Machine-learning estimates, not calculations

At the ML-predicted HSE06 level, interstitial Ni diffusion in ZnO (P63mc) (wurtzite, charge 0) shows a migration barrier of 0.74 eV.

According to estimated r2SCAN, Se-site S with an adjacent Se vacancy in the 0 charge state in ZnSe (zinc-blende) has a migration barrier of 2.2 eV.

According to ML-predicted HSE06, C(P) diffusing via V(P) in charge state +2 in InP (F-43m) (zinc-blende) has a hopping barrier for long-range diffusion of 2.23 eV.

At the estimated HSE06 level, migration of interstitial Mo in AlAs (F-43m) (zinc-blende, charge 0) shows an activation energy for migration of 1.59 eV.

According to ML-r2SCAN, vacancy-mediated Sc diffusion in Mo (Im-3m) (bcc, on Mo's site, paired with a vacancy of Mo) has a migration barrier of 1.5 eV.

According to surrogate r2SCAN, K interstitial carrying total charge +1 in tetragonal ZrO2 has a diffusion barrier of 1.62 eV.

According to ML-r2SCAN, Cl(O) diffusing via V(O) in the +1 charge state in Sc2O3 (Ia-3) (bixbyite) has a migration barrier of 2.92 eV.

According to ML-predicted r2SCAN, S hopping via vacancies in ZnTe (F-43m) (zinc-blende, on Te's site, paired with a vacancy of Te, charge 0) has a migration enthalpy of 1.93 eV.

At the surrogate r2SCAN level, substitutional Re on the Ti sublattice diffusing with a Ti vacancy with charge -3 in anatase TiO2 shows a diffusion barrier of 2.85 eV.

According to ML-estimated HSE06, I on O moving with a neighbouring V_O, q = +1 in SnO2 (rutile) has a diffusion barrier of 3.26 eV.

At the ML-r2SCAN level, O-site As with an adjacent O vacancy [+1] in HfSiO4 (zircon-type) shows a migration enthalpy of 2.8 eV.

According to ML-predicted r2SCAN, interstitial Se, q = +4 in ZnS (F-43m) (zinc-blende) has a hopping barrier for long-range diffusion of 1.76 eV.

At the estimated r2SCAN level, diffusing Se interstitials in charge state +2 in Ge (Fd-3m) (diamond-cubic) shows a migration enthalpy of 1.21 eV.

According to ML-r2SCAN, Mo migration by the interstitial mechanism in BAs (F-43m) (zinc-blende, charge 0) has a kinetic barrier to long-range diffusion of 2.59 eV.

According to estimated r2SCAN, interstitial As diffusion in GaP (F-43m) (zinc-blende, charge 0) has a diffusion barrier of 0.57 eV.

At the estimated HSE06 level, Ga-site Re with an adjacent Ga vacancy with charge -3 in Ga2O3 (C2/m) (β-phase) shows a long-range migration barrier of 2.54 eV.